Machine-learning estimates, not calculations

1. diamond, extra, interstitial Li atom beside As on the C site: surrogate HSE06 binding energy of the complex formed via As_C(+1) + Li_i(-1) → As_C–Li_i(0) 3.27 eV
2. rutile (TiO2), Cl_i interstitial next to a sodium atom at an interstitial site: ML-predicted HSE06 reaction energy gain for Cl_i(0) + Na_i(+1) → Cl_i–Na_i(+1) 0.13 eV
3. zinc-blende AlAs, Na at an interstitial site immediately neighbouring the Li_i defect: ML-HSE06 (remark: shallow levels aren't counted) transition level above valence band (+2/0) 1.95 eV
4. β-Si3N4, substitutional Sn on the Si site with Si substituting for N as its nearest neighbour: surrogate HSE06 complex binding energy with E_F at the conduction band's bottom 0.51 eV